Surrogate-model predictions

* Pnma PtSi (011) on I4/mcm Co2B (110): ML-estimated r2SCAN+rVV10 work of separation 4.26 J/m²
* P63/mmc Co (0001) on I41/amd Sn (110): ML-estimated r2SCAN+rVV10 work of separation 2.43 J/m²
* Pm-3m TiRu (100) on R-3m Ti5Al2C3 (0001): ML-estimated r2SCAN+rVV10 work of separation 4.98 J/m²
* Im-3m K (110) on Pm-3m TmTl (100): ML-estimated r2SCAN+rVV10 work of separation 0.97 J/m²
* Pnma Nb2C (100) on P42/mnm SnO2 (100): ML-estimated r2SCAN+rVV10 (remark: this method failed a lab check: work of separation) work of separation 4.03 J/m²
* I4/m Hf5Te4(100) on Immm LiC(011): ML-estimated r2SCAN+rVV10 (remark: this method failed a lab check: work of separation) work of separation 0.23 J/m²
* Fd-3m ScNi2 (111) on R-3m RbHoSe2 (0001): ML-estimated r2SCAN+rVV10 (remark: this method failed a lab check: work of separation) work of separation 0.43 J/m²
* P63mc BeO (10-10) on Fm-3m LiF (100): ML-estimated r2SCAN+rVV10 work of separation 0.76 J/m²
* Pm-3m Ni3Si (110) on P63/mmc Mg (10-10): ML-estimated r2SCAN+rVV10 work of separation 3.22 J/m²
* P4/mmm TaRu (110) on P63/mmc Sr (0001): ML-estimated r2SCAN+rVV10 work of separation 2.13 J/m²
* P63/m Nb3S4 (11-20) on P-421m BaS3 (101): ML-estimated r2SCAN+rVV10 (remark: this method failed a lab check: work of separation) work of separation 0.48 J/m²
* Cmmm Ta5B6 (111) on Fm-3m ErAs (100): ML-estimated r2SCAN+rVV10 work of separation 2.28 J/m²
* P6/mmm ThIr5 (11-21) on Fm-3m RbBr (110): ML-estimated r2SCAN+rVV10 (remark: this method failed a lab check: work of separation) work of separation 0.71 J/m²
* Fd-3m C(100) on Fm-3m Ar(110): ML-estimated r2SCAN+rVV10 work of separation 0.4 J/m²
* Fm-3m Pt (111) on Pnma SrRuO3 (010): ML-estimated r2SCAN+rVV10 work of separation 2.24 J/m²
* Rh (001) deposited on BN (110) (zinc blende type): ML-estimated r2SCAN+rVV10 (remark: this method failed its lab check) work of separation 2.5 J/m²
* R-3m Bi (0001) on C2/m TiO (201): ML-estimated r2SCAN+rVV10 work of separation 1.44 J/m²
* Fm-3m SrTe(100) on I4/mmm Li2CN2(101): ML-estimated r2SCAN+rVV10 work of separation 0.53 J/m²
* I4/mmm Gd2BiO2 (101) on P63/mmc Sm (0001): ML-estimated r2SCAN+rVV10 work of separation 2 J/m²
* P6/mmm HfB2 (0001) on Pm-3m HfRu (100): ML-estimated r2SCAN+rVV10 work of separation 5.92 J/m²
* P63/mmc Dy(0001) on P63/mmc Zn(0001): ML-estimated r2SCAN+rVV10 work of separation 2.2 J/m²
* P63/mmc Hf(0001) on R-3m B(10-11): ML-estimated r2SCAN+rVV10 (remark: this method failed a lab check: work of separation) work of separation 4.84 J/m²
* Fm-3m Au(111) on P63/mmc K3As(0001): ML-estimated r2SCAN+rVV10 (remark: this method failed a lab check: work of separation) work of separation 0.83 J/m²
* Pm-3m NdCd (100) on Fm-3m AgBr (100): ML-estimated r2SCAN+rVV10 (remark: this method failed a lab check: work of separation) work of separation 2 J/m²